In2Ga2Co3As3O19 (space group C2/c) | ML-r2SCAN+U | isochoric specific heat at 298 K 0.481 J/(g K)
Zn3Hf2ZrN6 (space group C2/m) | ML-DFT (r2SCAN) | isochoric specific heat at 298 K 0.323 J/(g K)
NdBiO3 (space group Pnma) | ML-r2SCAN+U | isochoric specific heat at 298 K 0.266 J/(g K)
Ac2CuO4 (space group P4/nmm) | ML-r2SCAN+U | isochoric specific heat at 298 K 0.265 J/(g K)
BAs7PdPt7 (space group P2/m) | ML-r2SCAN+rVV10 | isochoric specific heat at 298 K 0.184 J/(g K)
Ni3NF3 (space group P21) | ML-DFT (r2SCAN) | isochoric specific heat at 298 K 0.584 J/(g K)
Tl2Hg8B2P2Se11 (space group P21) | ML-r2SCAN+rVV10 | isochoric specific heat at 298 K 0.192 J/(g K)
Ba3U2O9 (space group R-3c) | ML-DFT (r2SCAN) | isochoric specific heat at 298 K 0.285 J/(g K)
PrHg (space group Pm-3m) | ML-DFT (r2SCAN) | isochoric specific heat at 298 K 0.143 J/(g K)
Ni2TiO4 (space group P4322) | ML-r2SCAN+U | isochoric specific heat at 298 K 0.582 J/(g K)
Li2ScDyTe4 (space group I-4) | ML-r2SCAN+rVV10 | isochoric specific heat at 298 K 0.256 J/(g K)
BaCu2Au2F8 (space group C2/m) | ML-DFT (r2SCAN) | isochoric specific heat at 298 K 0.352 J/(g K)
CoPdGa (space group F-43m) | ML-DFT (r2SCAN) | isochoric specific heat at 298 K 0.301 J/(g K)
MnZrSnO6 (space group P42nm) | ML-r2SCAN+U | isochoric specific heat at 298 K 0.460 J/(g K)
SnSc3S6 (space group P63/mcm) | ML-DFT (r2SCAN) | isochoric specific heat at 298 K 0.507 J/(g K)
Ac3TeO8 (space group P2) | ML-r2SCAN+U | isochoric specific heat at 298 K 0.270 J/(g K)
KPdAl2 (space group Fm-3m) | ML-DFT (r2SCAN) | isochoric specific heat at 298 K 0.467 J/(g K)
Sr3Y7N7O3 (space group P-3) | ML-DFT (r2SCAN) | isochoric specific heat at 298 K 0.408 J/(g K)
Al2ZrSn (space group Fm-3m) | ML-DFT (r2SCAN) | isochoric specific heat at 298 K 0.356 J/(g K)
Zn5In2S8 (space group I-4m2) | ML-DFT (r2SCAN) | isochoric specific heat at 298 K 0.418 J/(g K)
Y2Sc3Al3N8 (space group P63/mmc) | ML-DFT (r2SCAN) | isochoric specific heat at 298 K 0.568 J/(g K)
YPSeSO2 (space group C2/m) | ML-r2SCAN+rVV10 | isochoric specific heat at 298 K 0.450 J/(g K)
Mn4Sb3AsS16 (space group P1) | ML-r2SCAN+rVV10 | isochoric specific heat at 298 K 0.459 J/(g K)
CdBeSi2P4 (space group P1) | ML-DFT (r2SCAN) | isochoric specific heat at 298 K 0.534 J/(g K)